These calculated values have been blurred a little, so none is exact.

When Cd_Al, Cd_Ga or Cd_In at the In0.5Al0.5P/In0.5Ga0.5P(001) interface (1.55×10¹⁴ per cm²) is treated with approximate hybrid DFT (HSE06), the E_seg (relative to bulk In0.5Ga0.5P) is -0.04 eV.
At the approximate hybrid DFT (HSE06) level, the binding energy of the complex (neutral pair from neutral constituents, energy cost of separating the pair) for a defect pair of a gallium-on-indium substitution and a germanium-on-indium substitution in bixbyite indium(III) oxide (Ia-3) is -0.05 eV.
This section concerns Be migration by the vacancy mechanism in AlN (P63mc, wurtzite, on Al's site, paired with a vacancy of Al, charge -4) (remark: The guest and the vacancy have formal charges of one sign, so they may repel, and be kept together only by the definition), whose 3D migration energy Em (upper bound) in approximate DFT (r2SCAN) is 2.3 eV.
For the E_seg at the most stable site for the Ti impurity in Ag at T = 450 K, the approximate DFT (r2SCAN) value is -0.43 eV.
[approximate DFT (r2SCAN)] The 3D migration energy Em (upper bound) for vacancy-assisted diffusion of substitutional tin on gallium sites in β-gallium(III) oxide (charge state -2) (remark: r2SCAN's barrier changed by -0.33 eV from the smaller supercell to the larger, so it may not be converged in the cell's size) is about 4.26 eV.
For a defect pair of a calcium-on-gallium substitution and a hafnium-on-gallium substitution in β-gallium(III) oxide (C2/m), approximate hybrid DFT (HSE06) gives the binding energy of the complex (Fermi level at the conduction band minimum, energy cost of separating the pair) as about 0.5 eV.
With approximate hybrid DFT (HSE06), the metastable (5+/4+) transition level below the conduction band for a defect pair of a nitrogen-on-oxygen substitution and a hydrogen interstitial defect in monoclinic hafnia (P21/c) (remark: the host may rearrange around N_O–H_i(+5); N_O–H_i(+5) may not be converged) is 5.33 eV.
With exchange and correlation described by approximate HSE06 + spin-orbit coupling, the barrier height for holes going from In0.6875Al0.3125P to GaAs for the InAlP (In fraction 0.6875)/GaAs interface, pseudomorphic on GaAs(001) is about -0.58 eV.
For reference, the approximate DFT (r2SCAN) E_seg (relative to bulk GaAs) for Ge incorporated on Al or Ga sites at the Al0.5Ga0.5As/GaAs(001) heterojunction interface (0.78×10¹⁴ per cm²) is about -0.01 eV.
Our approximate DFT (r2SCAN) estimate of the migration barrier for 3D percolation for interstitial oxygen (O_{i}) diffusion in rhodium metal (Rh) is about 1.95 eV.
The entry for LaSe (100) [Fm-3m] covered by Cr2AlC (10-10) [P63/mmc] records the approximate r²SCAN+rVV10 ideal work of separation as about 1.24 J m⁻².
